Surrogate-model predictions

crystal & symmetry & system & method & remark & E(0/-1) - E_VBM [eV] \\
\hline
hexagonal La2O3 & P-3m1 & V_O-Zn_La complex & estimated HSE & shallow levels aren't counted & 4.17 \\